Within an ML model of a learned potential, melt-quenched amorphous Si28.1Al10.9O37.8N23.2 is found to have a specific mass of 2.7 g/cc.

Within an ML model of a learned potential, melt-quenched amorphous GeSiSbSe (atomic ratio Ge:Si:Sb:Se = 44:22:5:29) is found to have a specific mass of 4.4 g/cc.

melt-quenched amorphous Si30.4Mg4.7Y1.1O57.5N6.4 was studied in an ML model of a learned potential, where its specific mass equals 2.5 g/cc.

melt-quenched amorphous Ta16.8La9.3Zn6.9Si1.4O65.6 was studied in an ML model of a learned potential, where its specific mass equals 6.1 g/cc.

Within an ML model of a learned potential, melt-quenched amorphous Si25.8Al6.3Sc2.8O65.2 is found to have a specific mass of 2.3 g/cc.

Within an ML model of a learned potential, melt-quenched amorphous GeSiTeSe (atomic ratio Ge:Si:Te:Se = 51:9:17:23) is found to have a specific mass of 4.7 g/cc.

melt-quenched amorphous TiTeS (atomic ratio Ti:Te:S = 13:18:69) was studied in an ML model of a learned potential, where its specific mass equals 3.3 g/cc.

Within an ML model of a learned potential, melt-quenched amorphous Si16.3Al13.1Ti6O64.5 is found to have a specific mass of 2.6 g/cc.

Within an ML model of a learned potential, melt-quenched amorphous Sc24.5Si15O47.8N12.7 is found to have a specific mass of 3.4 g/cc.

melt-quenched amorphous Si27.7Sc4.1Ti3Ta2.6O39.4N23.1 was studied in an ML model of a learned potential, where its specific mass equals 3.2 g/cc.

melt-quenched amorphous GeSiSbSeS (atomic ratio Ge:Si:Sb:Se:S = 22:9:8:46:15) was studied in an ML model of a learned potential, where its specific mass equals 3.9 g/cc.

melt-quenched amorphous Ge16.7Y11.6Mg10.5O61.2 was studied in an ML model of a learned potential, where its specific mass equals 4.2 g/cc.